Estimates, from a fitted model

Each compound, then its ML-estimated volume per atom [Å³]
BaC2F2O6Zn2: 12.07
B2Ba2F18I3P [No. 194]: 17.71
Br3H8I2MoO3: 17.68
La10Dy9S27 [C2/m]: 24.0
KPO2Br2: 23.6
As3H27O8Rb2: 11.27
Cd6Sb5: 28.9
Sn2PH3CBr2O3 [No. 2]: 17.18
Mn0.9Ca0.1F2: 13.12
Ba0.59Ca1.41ZnWO6: 12.33
Co2Yb3 [No. 92]: 23.3
O5Pr2Sr2: 16.50
Cl2H3LiOZr6: 15.47
Gd3Si15N23: 11.26
BaCa2Ge2MgSe8: 27.1
Ba2O6PbW: 15.95
AlGaSe3: 24.8
AlO: 12.22
KNb2NdO7: 14.35
CuH6C3SN2: 10.73
LaNb2Ni4O11Rb: 11.97
As2AuF16H4: 12.56
InNdNi2 [No. 225]: 18.57
KCoH3Dy0.03C2.97O6 [No. 182]: 12.88
BaP4Rh6: 15.44
BrORb3S3W: 30.4
Cs4GeTe3: 46.1
ordered NaSn0.5Ge0.5O2: 14.98
K2Ni12P7: 13.14
Zr0.8Nd0.2: 25.1
Nb7Nd8S22: 20.2
Rb2LiOsF6 [Fm-3m]: 14.71